Estimates, from a fitted model

Columns: ML-estimated thermal conductivity [W/(m K)]; ML-estimated T_m [K]; ML-estimated enthalpy of formation [eV atom⁻¹]
AgPbS2 | 0.54, 953, -0.29
Zr0.95Y0.05O1.926 | 4.67, 2574, -3.81
hexagonal Er0.85Gd0.15Si1.67 (P6/mmm) | 13.5, 1774, -0.67
RbLi2YI6 | 0.451, 804, -1.58
tetragonal Co2Si3 (P-4c2) | 20.3, 1513, -0.39
Hf3Ni3As4 | 3.33, 1845, -0.85
Rb2Ag4HgI7 | 0.173, 648, -0.70
In1.98Ni0.02O3 | 10.5, 2088, -1.90
K4Sm3W6ClO28 | 2.16, 1428, -2.51
SrCS3 | 1.01, 966, -1.07
DyPtSb | 3.16, 2002, -1.28
RbSn2Cl5 | 0.57, 574, -1.41
Ga5O12Tm3 | 7.0, 2070, -2.95
Zr0.74Ti0.26CoSb | 11.8, 1845, -0.75
orthorhombic Ba0.2Fe0.8Tm2Te4 (Pnma) | 0.85, 1532, -1.23
Lu2CdO4 | 4.32, 2196, -3.15